Calculated results with some random noise added

Formula & Symmetry & Case & Functional & Remark & Result \\
\hline
HfO2 & Pca21 & Ta replacing a Hf atom paired with an Y_Hf substitution & approximate HSE06 & - & binding energy (positive if they attract) (Ta_Hf(+1) + Y_Hf(-1) → Ta_Hf–Y_Hf(0)) -0.13 eV \\
α-quartz SiO2 & P3221 & Al on the Si sublattice and B on the Si sublattice on neighbouring sites & approximate HSE06 & the host may rearrange around Al_Si–B_Si(+1) & energy gain upon Al_Si(0) + B_Si(+1) → Al_Si–B_Si(+1) 1.08 eV \\
Si2N2O & Cmc21 & Al on Si's site next to N on O's site & approximate HSE06 & - & binding energy for Al_Si(-1) + N_O(-1) → Al_Si–N_O(-2) -1.55 eV \\
α-Al2O3 & - & vacancy on the Al sublattice and the F-on-O substitution side by side & approximate HSE06 & F_O–v_Al(+3) can rearrange into a lower defect; the host may rearrange around F_O–v_Al(+3); v_Al(+2) can rearrange into a lower defect; the host may rearrange around v_Al(+2); v_Al can rearrange into a lower defect & binding energy (positive if they attract) (F_O(+1) + v_Al(+2) → F_O–v_Al(+3)) 0.19 eV \\
zinc-blende SiGe & - & P_Ge substitutional defect and a vacancy on the Ge sublattice on neighbouring sites, an ordered alloy & approximate HSE06 & P_Ge–v_Ge(0) can rearrange into a lower defect; P_Ge–v_Ge can rearrange into a lower defect; v_Ge(-1) can rearrange into a lower defect & binding energy (attraction positive) for P_Ge(+1) + v_Ge(-1) → P_Ge–v_Ge(0) 0.52 eV \\
cubic GaAs & - & first-neighbour pair formed by the Zn_Ga substitutional defect and Be on the Ga sublattice & approximate HSE06 & - & binding energy (positive if they attract) (Be_Ga(-1) + Zn_Ga(-1) → Be_Ga–Zn_Ga(-2)) -0.28 eV \\
cuprite Cu2O & - & nearest-neighbor pair of a missing copper atom and a vacancy on the copper site & approximate HSE06 & - & binding energy (positive if they attract) (v_Cu(-1) + v_Cu(-1) → v_Cu–v_Cu(-2)) -0.02 eV \\
4H-SiC & - & Be occupying one Si site immediately neighbouring Ga at a site normally held by Si & approximate HSE06 & - & binding energy for Be_Si(0) + Ga_Si(0) → Be_Si–Ga_Si(0) 0.38 eV \\
HfZrO4 & Pc & Y-on-Zr substitution adjacent to one N atom in place of a host O atom, an ordered alloy & approximate HSE06 & - & binding energy (positive if they attract) (Fermi level at the conduction band's bottom) -0.27 eV \\
bixbyite In2O3 & - & Hf_In-V_O complex & approximate HSE06 & - & binding energy (positive if they attract) (Fermi level at the conduction band's bottom) -0.72 eV \\
bulk 2H-MoS2 & - & F_S-Ta_Mo complex & approximate HSE06 & - & binding energy (Fermi level at mid-gap) 0.1 eV \\
ZrSiO4 & I41/amd & vacancy on the O sublattice immediately neighbouring the O vacancy & approximate HSE06 & - & binding energy of the pair in charge state +4 0.88 eV \\
rock-salt MgO & - & B on Mg's site next to Ti on Mg's site & approximate HSE06 & B_Mg–Ti_Mg can rearrange into a lower defect & binding energy in the neutral charge state 0.59 eV \\
wurtzite GaN & - & complex of the Ge_Ga substitutional defect and one F atom in place of a host N atom at nearest-neighbour separation & approximate HSE06 & - & binding energy at E_F = the valence band's top -1.85 eV \\
wurtzite AlN & P63mc & Be substituting for Al paired with a Li_Al substitution & approximate HSE06 & - & fixed-charge binding energy (q = -1) 0.75 eV \\
zinc-blende InP & - & H interstitial next to a single Be atom replacing In & approximate HSE06 & - & binding energy in the neutral charge state 2.06 eV \\